# Neural-network predictions for known or invented materials (not first-principles results)

| crystal | theory | result |
|---|---|---|
| pyrochlore ytterbium stannate | ML-r²SCAN and HSE06 | static k value 15.6 |
| monolayer GeS on Bi(01-12) | ML-r²SCAN+rVV10 | work per unit area to rigidly separate the interface 0.41 J/m2 |